CrRhTaO6 in #102; ML-r2SCAN+U; predicted band gap Eg 0.0 eV
YZrNbB6 in #160; ML-r2SCAN, quasi-harmonic to first order; r2SCAN-calculated average linear thermal expansivity at T = 300 K 5 10⁻⁶/K